Zn8GaGe7Sb16 [I-4], (112) surface; ML-r2SCAN; surface energy per unit area: 0.59 J/m^2
PtSr2O4 [Pnma, no. 62], native O interstitial; ML-HSE06 (remark: further charges may be stable); (0/+1) donor level above the valence band: 0.33 eV
WVO4 [Pna21, no. 33]; ML-HSE06; estimated VBM–CBM gap: 0.71 eV
two-layer AgTe slab; ML-r2SCAN+rVV10 (remark: this method failed a lab check); W_sep: 0.366 J/m^2
LiNiPdSb [R3c]; ML-PBEsol; formation enthalpy: -0.43 eV per atom
Nb6NiRu [Pm-3], (201) surface; ML-r2SCAN+rVV10; surface energy per unit area: 2.95 J/m^2
Te3SeO8 [P-1]; ML-r2SCAN+D4; εs: 18.4
La2Ni3 on top of InP(001); ML-r2SCAN with HSE06 band edges (remark: this method failed a lab check); Schottky barrier to the conduction band: 0.02 eV
body-centered tetragonal In, Ir in dilute solid solution; ML-r2SCAN; solution energy relative to the elemental solute: 0.75 eV
amorphous Ta2O5–TeO2 (57.5 mol% Ta2O5, 42.5 mol% TeO2); ML-r2SCAN+rVV10 (remark: a learned potential made the glass); per-atom formation energy: -2.55 eV per atom
Zr5Ge3(0001) on Al4C3(0001); ML-r2SCAN+rVV10 (remark: this method failed a lab check); ideal work of separation: 1.78 J/m^2
amorphous Si0.66Ta0.34O1.58N0.39; ML-HSE06 (remark: a learned potential made the glass); estimated bandgap energy with band tails included: 3.58 eV
amorphous In19Ga16Se8S57 (at.%); ML-r2SCAN+rVV10 (remark: a learned potential made the glass); E-modulus: 35.7 GPa
TaRuCs2O6 [P61, no. 169]; ML-r2SCAN; modulus of rigidity: 43.8 GPa
PaBa2FrS5 [Immm, no. 71]; ML-r2SCAN+rVV10; CBM effective mass: 4.4 m0
LaTh2CuAs4 [I-42d], Cu and Th on each other's sites, charge: 0; ML-r2SCAN; energy cost of swapping two nearby atoms: 3.12 eV